Estimated by a model fitted to DFT

Within estimated r2SCAN+rVV10, Pm-3n Nb3Sn(100) on Fm-3m TbN(100) (remark: this method failed a lab check: work of separation) is found to have a separation work of 2.54 J/m^2.

Within estimated r2SCAN+rVV10, TaN (10-10) [P-6m2] on a SrTl (111) substrate is found to have a separation work of 1.42 J/m^2.

TmTl (110) on a TiAl3 (112) substrate was studied in estimated r2SCAN+rVV10, where its separation work equals 2.25 J/m^2.

GaAs (110) on a ZnGeAs2 (110) substrate was studied in estimated r2SCAN+rVV10, where its separation work equals 1.67 J/m^2.

Within estimated r2SCAN+rVV10, YAg (100) on a SrMg (110) substrate is found to have a separation work of 1.72 J/m^2.

YAg (111) on an AlP (111)A substrate was studied in estimated r2SCAN+rVV10 (remark: this method failed a lab check: work of separation), where its separation work equals 2.2 J/m^2.

Within estimated r2SCAN+rVV10, Cu2ZnSiS4 (010) on a Li2PdO2 (001) substrate is found to have a separation work of 0.41 J/m^2.

Within estimated r2SCAN+rVV10, Nb2B3 (010) on a monoclinic HfO2 (11-1) substrate (remark: this method failed a lab check: work of separation) is found to have a separation work of 2.13 J/m^2.

Zr3Si (110) on a MgTiO3 (01-12) substrate was studied in estimated r2SCAN+rVV10 (remark: this method failed a lab check: work of separation), where its separation work equals 2.54 J/m^2.

Fm-3m Cu(110) on 4H SiC(0001)A was studied in estimated r2SCAN+rVV10 (remark: this method failed a lab check: work of separation), where its separation work equals 3.7 J/m^2.

Within estimated r2SCAN+rVV10, P6/mmm HfB2(10-11) on Fm-3m ZrN(100) is found to have a separation work of 2.36 J/m^2.

TbMg (100) on a CaTiO3 (010) substrate was studied in estimated r2SCAN+rVV10 (remark: this method failed a lab check: work of separation), where its separation work equals 3.62 J/m^2.